Estimates for ideal, clean interfaces

According to ML-r2SCAN+rVV10, face-centered cubic aluminum(100)/orthorhombic YGe(010) has a W$_{sep}$ of 1.9 J/m^2.
At the ML-r2SCAN+rVV10 level, orthorhombic chromium monoboride (010)/cubic LuPd(111) shows a W$_{sep}$ of 3.4 J/m^2.